Source of all values: a machine-learned model estimating the named method's output, not calculations or measurements. Some random noise has been added.

The ML-predicted r2SCAN prediction for the dopant segregation energy of a single C interstitial at the plane of contact between ScRu and Si(111) (remark: an idealized interface) is -2.5 eV.
The ML-predicted HSE06 number for the interstitial trapping energy of the complex formed when interstitial Ag joins a vacant site bordered by four Bi in substitutional positions in diamond cubic Si (remark: all defects neutral) is 0.83 eV.
Going by ML-predicted r2SCAN+rVV10, the relaxed adhesion energy (work per area to split the interface, minimized over which surface keeps the impurity) for In(101) bonded to B-terminated Mo2B(001) (CuAl2 type) with a sheet density of 6.0e14 C atoms per cm² in between (remark: this method has passed no lab check, and failed one on pairs that react) should be 1.39 J/m2.
The predicted binding energy (positive if bound) for neutral pair from neutral constituents for Mo on Ga's site next to interstitial W in zinc-blende GaSb (F-43m), using ML-predicted HSE06, is 2.0 eV.
ML-predicted r2SCAN+rVV10 predicts the relaxed work of separation (cost per unit area of detaching the film, with the impurity on the more favourable face) for the Ni(001)/SrO(001) (rock salt type) interface after the addition of S at an areal density of 3.8 nm^-2 (remark: this method failed a lab check: a work of adhesion's change between two substrates) to be 0.5 J/m2.
The table lists the ML-predicted HSE06 association energy (neutral defects, positive if bound) for a defect pair of an oxygen monovacancy and fluorine at the oxygen position (V(O)–F(O)) in wurtzite BeO as about -0.5 eV.
The short answer is that the ML-predicted HSE06 E<sub>b</sub> (energy released on pairing) for neutral defects for As on Ti's site next to Mo on Ti's site in anatase TiO2 (I41/amd) is about 2.6 eV.
The ML-predicted r2SCAN prediction for the best-site segregation energy of the CaPb3/Si(001) heterointerface hosting the In_Si substitutional defect (remark: an idealized interface) is -1.7 eV.
With the ML-predicted HSE06 functional, the cluster binding energy (isolated neutral vacancy and dopants minus the neutral cluster) for a vacancy decorated with one Se and three Be on adjacent substitutional sites in diamond cubic Si (Fd-3m, No. 227) works out to about 7.4 eV.
Going by ML-predicted HSE06, the trap binding energy (last interstitial only, all species neutral, positive if trapped) for a cluster of three S substituted next to a vacancy in germanium after capturing the F_i defect should be about 1.87 eV.
The value we adopt for the ML-predicted HSE06 binding energy (positive if they attract) (between neutral defects) of the Se–Nb complex (Se_Si–Nb_Si) in zincblende SiGe (compositionally ordered alloy) is 0.96 eV.
System: the Cᵢ-Pt(Ge) complex in zinc-blende Si₀.₅Ge₀.₅ (chemically ordered alloy); functional: ML-predicted HSE06; binding energy (positive if they attract) (between neutral defects): 0.9 eV.
Modelling C on a host lattice site at the Si(110) face beneath a layer of V3Si (remark: an idealized interface) with ML-predicted r2SCAN, one finds that the interface segregation energy (lowest-energy interface site minus semiconductor bulk site) is about -0.3 eV.
